C10H10N2 (space group P21) by ML-r2SCAN+rVV10 → electron band mass 3.6 m_e
In3MoO7 (space group C2221) by ML-r2SCAN+U → electron band mass 0.64 m_e
C$_{12}$H$_{32}$CuK$_{2}$O$_{18}$ (space group P1) by ML-r2SCAN+rVV10 → electron band mass 28 m_e
Ba$_{3}$Al$_{2}$(PO$_{4}$)$_{4}$ (space group P$\bar{1}$) by ML-r²SCAN → electron band mass 0.51 m_e
Sr$_{6}$N$_{3}$H$_{2}$Br (space group P$\bar{3}$m1) by ML-r²SCAN → electron band mass 0.95 m_e
K$_{2}$Tb$_{3}$Ga$_{5}$Sn$_{2}$O$_{15}$ (space group Ia$\bar{3}$d) by ML-r²SCAN → electron band mass 1.05 m_e
Cs$_{5}$PaS$_{5}$ (space group C2) by ML-r2SCAN+rVV10 → electron band mass 14.2 m_e
Zn3Al2Se6 (space group R3) by ML-r2SCAN, over all directions → electron band mass 0.193 m_e
CsW(PO$_{4}$)$_{2}$ (space group C2/m) by ML-r2SCAN+U → electron band mass 3.2 m_e
Mg$_{8}$Hg$_{3}$PtS$_{12}$ (space group P1) by ML-r²SCAN → electron band mass 0.98 m_e
MgMnO$_{2}$ (space group P2$_{1}$/m) by ML-r2SCAN+U → electron band mass 0.35 m_e
K$_{9}$AtAu$_{2}$Br$_{6}$ (space group P1) by ML-r2SCAN+rVV10 → electron band mass 0.95 m_e
BaW(PO4)2 (space group C2/m) by ML-r2SCAN+U → electron band mass 9.2 m_e
ordered In$_{1.5}$Al$_{0.5}$Cl$_{3}$ (space group Cmc2$_{1}$) by ML-r2SCAN+rVV10 → electron band mass 0.99 m_e
Ba4Ca2AsPN2 (space group C2) by ML-r2SCAN+rVV10 → electron band mass 0.46 m_e
C$_{10}$H$_{8}$F$_{5}$O$_{4}$Ti (space group P$\bar{1}$) by ML-r2SCAN+rVV10 → electron band mass 13.6 m_e
Tl$_{3}$HgBiW$_{2}$Se$_{4}$S$_{3}$ (space group P2/m) by ML-r²SCAN → electron band mass 0.36 m_e
Cs$_{2}$CdIBr$_{3}$ (space group Amm2) by ML-r2SCAN+rVV10 → electron band mass 0.45 m_e
MnGe$_{2}$Se$_{4}$ (space group Ama2) by ML-r²SCAN → electron band mass 0.61 m_e
YAuSnTe$_{3}$ (space group P2$_{1}$/m) by ML-r2SCAN+rVV10 → electron band mass 0.35 m_e
Cs3NdV2O8 (space group P-3m1) by ML-r²SCAN → electron band mass 1.66 m_e
NaLi$_{2}$BO$_{3}$ (space group Pmmn) by ML-r²SCAN → electron band mass 0.60 m_e
RaPbTeO$_{6}$ (space group P312) by ML-r²SCAN → electron band mass 0.46 m_e
chromium carbodiimide (Cr$_{2}$(CN$_{2}$)$_{3}$) (space group R$\bar{3}$c) by ML-r²SCAN → electron band mass 2.06 m_e